Within ML-r²SCAN with HSE06 band edges, interstitial Zr in Y2ZrO5 [Pnma] (in the growth that favours it most) (remark: further charges may be stable) is found to have a formation energy with Fermi level in mid gap of -0.28 eV.
Within ML-r2SCAN meta-GGA, GdZn3Si2 [Imma] is found to have a shear modulus of 50 GPa.
Within ML-HSE06 hybrid DFT, TmHCl2 [P63/mmc] (remark: 4f levels left out) is found to have an estimated band gap of 5.49 eV.
dicesium oxide [Fm-3m] (at T = 300 K) was studied in ML-r2SCAN meta-GGA, where its isotopically pure lattice thermal conductivity equals 1.59 W/(m K).
Within ML-r2SCAN meta-GGA, NaInTaS3 [Cmcm] is found to have an estimated band gap of 0.00 eV.
C14H13N3O [P21] was studied in ML-HSE06 hybrid DFT, where its electronic permittivity equals 2.94.
61.1ZrO2–23.8TiO2–11.4HfO2–3.6B2O3 glass (mol%) was studied in ML-r2SCAN meta-GGA (remark: a learned potential made the glass), where its static dielectric constant equals 22.9.
Within ML-HSE06 hybrid DFT, Mg2CaZnSe4 [P-4m2] is found to have an estimated band gap of 2.95 eV.
CsGaOF2 [Pbcm] was studied in ML-r2SCAN meta-GGA, where its bulk modulus equals 27.8 GPa.
Y2MoO7 [P21/c] was studied in ML-r²SCAN+rVV10, where its estimated band gap equals 2.58 eV.
Within ML-r²SCAN with HSE06 band edges, a C_O center in SrHf(PO4)2 [C2/c] (in the growth limit that most favours this defect) (remark: further charges may be stable) is found to have a formation energy with Fermi level in mid gap of 4.26 eV.
Within ML-r2SCAN meta-GGA, Mn3TeMo3N5 [Cmcm] is found to have an estimated band gap of 0.00 eV.
Within ML-r2SCAN meta-GGA, LiBa2TcN4(1 0 1) [P21/m] is found to have a surface energy of 0.63 J/m2.
Within ML-r²SCAN+rVV10, glassy Co (2.834 g/cc) (remark: a learned potential made the glass) is found to have a Young's modulus of 246 GPa.
F on Se's site in SrSe2 [C2/c] was studied in ML-r²SCAN+rVV10 with HSE06 band edges (remark: further charges may be stable), where its transition level above valence band (+1/0) equals 0.34 eV.
Ba2SrIrO6 [C2/m] was studied in ML-r²SCAN, with HSE06's ε∞, where its static dielectric constant equals 19.9.